Source of all values: a machine-learned model estimating the named method's output, not calculations or measurements. Some random noise has been added.

The surrogate HSE06 defect-defect binding energy for B occupying one Al site adjacent to the H-on-As substitution in zinc-blende AlAs (remark: all defects neutral) is about 1.18 eV.
If surrogate HSE06 is used for P at a site normally held by Si in the first coordination shell of the Sc-on-Si substitution in Si3N4 (P63/m) (remark: all defects neutral), the resulting pairwise binding energy is about 4.7 eV.
Checked the surrogate r2SCAN relaxed work of separation (impurity left on the energetically preferred surface) for W(110) bonded to WC-ended ζ-Fe2N-type W2C(110) with Mn at 3/4 monolayer coverage in between (remark: not checked against measurements) and got about 5.12 J/m2.
This section concerns an interstitial Li atom attached to a complex of one vacancy and three In on adjoining lattice sites in germanium, whose trapping energy (energy released when the neutral cluster binds one more neutral interstitial) in surrogate HSE06 is 0.9 eV.
The neutral binding energy (referenced to the two isolated neutral defects, positive if pairing is favoured) for As on the O sublattice paired with Sb substituting for Be at nearest-neighbour distance in BeO, according to surrogate HSE06, is 6.53 eV.
Here the binding energy (energy released when two neutral defects form a neutral pair) for an extra Sc atom between lattice sites immediately neighbouring substitutional Bi on the Sb site in zinc-blende GaSb is given by surrogate HSE06 as 0.5 eV.
